Approximate values: calculated results with some random noise added.

Turning to O as an interstitial at the interface of Si0.5Ge0.5 on Si(110) (1.19×10¹⁴ per cm²) (remark: the alloy is an ordered stand-in), the approximate DFT (r2SCAN) energy of segregation from the silicon interior to the interface amounts to -0.2 eV.
For reference, the approximate DFT (r2SCAN) formation energy of a vacancy for diffusion of niobium-site silicon via niobium vacancies in Nb (columbium) is about 2.81 eV.
Based on approximate hybrid DFT (HSE06), the metastable ε(+2/+1) − E_v for Al on Zn's site next to a vacancy of S in zinc-blende ZnS (F-43m) is estimated at about 1.09 eV.
With approximate dielectric-dependent hybrid with spin–orbit coupling, the conduction band offset of the second layer with respect to the first layer for NaSbO3/Sr0.5Ca0.5TiO3 on Sr0.5Ca0.5TiO3(001) (remark: this method failed a lab check: barrier for electrons) is 1.3 eV.
The value we adopt for the approximate hybrid DFT (HSE06) metastable E_c − ε(+4/+3) of Hf on La's site next to N on O's site in hexagonal La2O3 (P-3m1) is about 3.44 eV.
The approximate PBE0 ε(+1/0) − E_v for the N_O–N_O center in α-aluminum(III) oxide (R-3c) is 2.72 eV.
Going by approximate DFT (r2SCAN), the diffusivity activation energy E_A for Si migration by the vacancy mechanism in Ni (Fm-3m, fcc, on Ni's site, paired with a vacancy of Ni) should be about 2.80 eV.
